According to ML-HSE, a phosphorus substitutional on silicon (P_{Si}) in olivine-type Ca2SiSe4 (remark: further charges may be stable) has a (+/0) donor level above the valence band of 2.12 eV. According to ML-r2SCAN+rVV10, monoclinic As2Te3 (space group Cm) has a static relative permittivity of 83. According to ML-r2SCAN+rVV10 with HSE06 band edges, a tetragonal AlInAs2(001) [zincblende (100)]/orthorhombic CaSnO3(001) junction has a valence band offset (AlInAs2 relative to CaSnO3) of 3.10 eV. At the ML-r²SCAN level, orthorhombic zirconium titanium nitride Zr2TiN3 (space group Immm) shows a Drude plasma frequency of 6.99 eV. According to ML-r²SCAN, triclinic zinc palladium oxide Zn15PdO16 (space group P1) has an estimated Eg of 0.60 eV. According to ML-r2SCAN+rVV10 with HSE06 band edges, a tetragonal CuBSe2(110)/tetragonal Ba4Sb2O(001) junction has a valence band offset (CuBSe2 relative to Ba4Sb2O) of -1.20 eV. According to an ML model of a dielectric-dependent hybrid + SOC, the β-Al1.25In0.25Ga0.5O3/β-In2O3 heterojunction (substrate: β-Ga2O3(010)) (remark: this method failed a lab check) has a valence band offset (β-Al1.25In0.25Ga0.5O3 relative to β-In2O3) of -0.31 eV. According to ML-r²SCAN, Zn5Te4Se (space group P3m1) (temperature: 300) has an average LTC at 300 K excluding isotope scattering, from r2SCAN Boltzmann transport calculations of 9.6 W/(m K). At the ML-r²SCAN level, orthorhombic samarium bromide SmBr3 (space group Pnma) (T/K = 300) shows an isotopically pure κph of 1.26 W/(m K). At the ML-r²SCAN level, crystalline Hf3TaN4/amorphous Al2O3 (remark: a learned potential made the glass; this method failed a lab check) shows a Φm,eff of 4.93 eV. At the ML-r²SCAN level, Mg3Nb2O8 (space group C2/c) shows an αV/3 at 300 K of 7.6 ppm/K. At the ML model of a learned potential level, amorphous silicon scandium oxynitride (Sc/(Si+Sc) = 0.28, N/(N+O) = 0.12) shows a mass density (ρ) of 2.68 g/cm3.